# Estimates from a network trained on simulations for known or invented materials (not first-principles results)

When YVPd in Imma is calculated with ML-r2SCAN meta-GGA, the Im ε_inter at ħω = 3 eV is 12.2.
We ran ML-r2SCAN+rVV10 shifted to the HSE06 gap on AgGa3P2Te2 in P-4m2 and found that its photon energy at which the direct absorption coefficient reaches 10 μm⁻¹ is 2.49 eV.
When MgAl₁₅Sb₃Ru₁₈Pt₂ in Cm, no. 8 is calculated with ML-r2SCAN meta-GGA, the transverse speed of sound is 3.53 km s⁻¹.
We ran ML-r2SCAN meta-GGA on Sn₂Mg₃Au₄ in C2/m, no. 12 and found that its atomisation energy per atom including spin-orbit effects is 3.20 eV/atom.